Estimates from a network trained on simulations for materials that may not exist (not calculations).

ML-r2SCAN+rVV10 run on Y8CSn3S3 (R-3m, #166) finished: plasma frequency = 2.36 eV